Estimates for ideal, clean interfaces

[ML-estimated r²SCAN+rVV10] NaCl-type PaN (111) with a pyrite-type PdSb2 (110) overlayer: work of separation = 3 J/m²
[ML-estimated r²SCAN+rVV10] cubic Ir (100) with a TiAl3-type NbGa3 (112) overlayer: work of separation = 4.8 J/m²
[ML-estimated r²SCAN+rVV10] orthorhombic Te2SO7 (010) with a cubic KBr (100) overlayer: work of separation = 0.1 J/m²
[ML-estimated r²SCAN+rVV10] tetragonal Sn (110) with an A15 Cr3Si (111) overlayer: work of separation = 3 J/m²
[ML-estimated r²SCAN+rVV10] orthorhombic IrGe (011) with a tetragonal Zr3Si (100) overlayer: work of separation = 4.1 J/m²
[ML-estimated r²SCAN+rVV10] matlockite-type PbBrF (001) with a CsCl-type TbMg (100) overlayer (remark: this method failed a lab check: work of separation): work of separation = 2 J/m²
[ML-estimated r²SCAN+rVV10] Fm-3m Yb(110) on I-42d CuAlTe2(110) (remark: this method failed a lab check: work of separation): work of separation = 1.6 J/m²
[ML-estimated r²SCAN+rVV10] tetragonal Ta5Ge3 (110) with a face-centered cubic Pb (100) overlayer: work of separation = 2.1 J/m²
[ML-estimated r²SCAN+rVV10] orthorhombic SiS2 (100) with a cubic LaRh2 (111) overlayer (remark: this method failed a lab check: work of separation): work of separation = 1.9 J/m²
[ML-estimated r²SCAN+rVV10] cubic TaC (100) with a tetragonal NbP (101) overlayer: work of separation = 2.1 J/m²
[ML-estimated r²SCAN+rVV10] hexagonal Ti2AlC (0001) with a rhombohedral perovskite LaCuO3 (11-20) overlayer: work of separation = 7.8 J/m²
[ML-estimated r²SCAN+rVV10] Pb(001) on PtCoO2(01−12) (delafossite structure) (remark: this method has passed no lab check, and failed one on pairs that react): work of separation = 1.3 J/m²
[ML-estimated r²SCAN+rVV10] Pm-3m CoGa(110) on Pm-3m LuMg(110): work of separation = 2.9 J/m²
[ML-estimated r²SCAN+rVV10] trigonal GeO2 (10-10) with an orthorhombic SrCO3 (001) overlayer: work of separation = 1 J/m²
[ML-estimated r²SCAN+rVV10] hexagonal BeO (10-10) with a body-centered cubic Na (111) overlayer (remark: this method failed a lab check: work of separation): work of separation = 0.5 J/m²
[ML-estimated r²SCAN+rVV10] P21/m HfTe3(001) on R-3m Ti5Al2C3(0001): work of separation = 2.7 J/m²